Estimates, from a fitted model

Columns: ML-estimated C11 [GPa]; ML-estimated formation enthalpy [eV/atom]; ML-estimated highest Γ-point phonon frequency [cm^-1]; ML-estimated atomic volume [Å³]
Al₀.₈Co₆.₃₂Mo₀.₀₈₈W₀.₇₉₂ | 280 -0.09 315 11.58
Ge1 H4 N2 O1 | 33 -0.56 2756 9.87
Al1 Rb1 S2 (space group R3̄m, #166) | 40 -1.57 511 27.6
Ag1 Br1 F1 | 50 -0.81 340 19.94
Al3 La7 | 57 -0.31 194 30.9
Co₀.₃Ni₁.₇ | 270 -0.03 300 10.92
Rb₁.₈K₀.₂PtF₆ | 45 -2.36 589 16.45
Ca2 O4 Ti1 | 240 -3.43 693 12.30
Ba2 O20 Sn3 W4 | 140 -2.34 968 14.85
Ce₀.₀₂La₀.₉₈Ag | 62 -0.24 105 27.0
F7 Pd2 Rb3 | 51 -2.30 505 18.75
Be2 Cl7 Nd3 S3 | 61 -2.24 559 23.6
Mn2 Se4 Sn1 | 65 -0.67 225 23.6
Bi4 Fe2 Te9 | 62 -0.19 163 30.6
Mn3Al2(GeO4)3 (space group Ia-3d) | 290 -2.43 889 10.39
Mn3 N1 | 250 -0.31 572 10.94
ordered Cs₀.₅Rb₀.₅Cl | 37 -2.27 125 35.8
Mo₄.₅₆Re₀.₄₄Si₃ | 420 -0.38 491 14.14
Ba3MgSb2PtO11 | 190 -2.31 750 13.79
Pd1 Ti3 | 210 -0.39 298 16.19
Br1 Li1 O3 (space group P2₁3, #198) | 64 -0.73 823 13.33
Nb0.9Hf0.1 | 230 -0.04 212 18.48
Al₀.₉₇Pt₃.₀₃ (space group Pm3̄m, #221) | 340 -0.71 250 14.51
Mn2.43Ni0.235Fe0.235Ca0.12Al1.98Si3O12 | 310 -2.92 1011 9.79